These notes report only estimates from a machine-learned model of what the named methods would give, not calculations or measurements. Some random noise has been added.

The ML-predicted HSE06 prediction for the binding energy (cost of moving the two defects far apart, all species neutral) of vanadium substituting for Cd immediately neighbouring P occupying one Te site in CdTe is 1.8 eV.
Within the ML-predicted r2SCAN approximation, the work of separation (relaxed separated slabs minus the joined interface, per unit area, with the impurity on its preferred side) for the CuPd(110)/ZnGa2O4(001) (spinel structure) interface after the addition of 1.3e15 atoms/cm² of Cr (remark: not checked against measurements) takes the value 2.3 J/m2.
With ML-predicted HSE06, the interstitial trapping energy (energy before capture minus energy after, neutral charge states throughout) for Nb at an interstitial site added to a cluster of one Sn substituted next to a vacancy in Ge is about 2.62 eV.
The predicted pairwise binding energy for a defect pair in ZrSiO4 with substitutional Sr on the Zr site next to a single Si vacancy (remark: all defects neutral), using ML-predicted HSE06, is about 3.38 eV.
We report the ML-predicted HSE06 interstitial trapping energy for one Cr atom in an interstitial position attached to a vacancy with one Zn on neighbouring lattice sites in silicon (remark: all defects neutral) as 2.89 eV.
Estimated defect-pair binding energy (all species neutral, positive for attraction) for one Bi atom in place of a host Se atom and one H atom in place of a host Se atom on neighbouring sites in monolayer WSe2 (ML-predicted HSE06): 1.0 eV.
Based on ML-predicted r2SCAN, the interfacial dopant segregation energy for Nb at an interstitial site at the plane of contact between Zr3In (relaxed from COD 1539279) and Si(001) (remark: an idealized interface) is estimated at -2.4 eV.
ML-predicted r2SCAN puts the segregation energy (negative when the best interface site is more stable than a site inside the semiconductor) for As occupying one Si site in the interfacial region of CuGa2/Si(111) (remark: an idealized interface) at -1.0 eV.
Estimated relaxed separation work (lower of the values for leaving the impurity on the film or on the substrate) for a layer of Cd(0001) on a substrate of TiO2-ended cubic perovskite-type BaTiO3(001) with S at a coverage of 0.92 ML sandwiched between them (remark: not checked against measurements) (ML-predicted r2SCAN): about 0.14 J/m2.
The ML-predicted HSE06 value of the pair binding energy (energy of the isolated neutral defects minus that of the neutral pair) for a pair of adjacent defects in anatase TiO2 comprising As on the O sublattice and substitutional S on the O site is about 0.7 eV.
If ML-predicted HSE06 is used for a dopant-vacancy complex of composition Zn2V in germanium with the O interstitial attached, the resulting trapping energy (energy released when the neutral cluster binds one more neutral interstitial) is 2.06 eV.
[ML-predicted HSE06] The neutral-state binding energy for the nearest-neighbour pair of Cl at an interstitial site and a single B interstitial in zinc-blende ZnS is 3.3 eV.
The ML-predicted r2SCAN+rVV10 relaxed work of adhesion for Ag(111) in contact with Ni2Si(210) (Co2Si structure) across an interface containing an amount of H equivalent to 1.42 ML (remark: this method has passed no lab check, and failed one on pairs that react) is about 1.3 J/m².
We consider Cl at an interstitial site and a vacancy left by a missing O atom in adjacent positions in the litharge-type SnO lattice (remark: all defects neutral), for which the ML-predicted HSE06 pair binding energy is 1.7 eV.
ML-predicted HSE06 neutral-state binding energy for MgO with an interstitial Fe atom sitting right next to the Mg vacancy: 10.55 eV.
We report the ML-predicted r2SCAN+rVV10 relaxed film-substrate work of separation for the interface between In(101) and aluminium diboride-type MgB2(10-11) containing 1.2e15 atoms/cm² of S (remark: this method has passed no lab check, and failed one on pairs that react) as about 1.6 J/m².
